silver(I) bromide (AgBr) in P6_3mc
functional: ML-r²SCAN
bulk modulus: 32.4 GPa

La3Ni4Si4 in P-6m2
functional: ML-r²SCAN
bulk modulus: 109 GPa

CsDyBi2Te5 in Pnma
functional: ML-r²SCAN
bulk modulus: 21.0 GPa

Ge3IrMo9Si4 in P2/m
functional: ML-r²SCAN
bulk modulus: 237 GPa

DyHf2O8Sr in P-1
functional: ML-r²SCAN
bulk modulus: 125 GPa

MnO16Zr7 in Cm
functional: ML-r2SCAN+U
bulk modulus: 185 GPa

MgRu2O6 in Pnma
functional: ML-r²SCAN
bulk modulus: 169 GPa

Fe5Sc15Se12Te7 in Cm
functional: ML-r²SCAN
bulk modulus: 63 GPa

O6Pb2Sn in Pnnm
functional: ML-r²SCAN
bulk modulus: 139 GPa

LuMo2O6 in C2/m
functional: ML-r2SCAN+U
bulk modulus: 166 GPa

GeNiY in P6_3/mmc
functional: ML-r²SCAN
bulk modulus: 107 GPa

AsFeNa2 in R3m
functional: ML-r²SCAN
bulk modulus: 23.3 GPa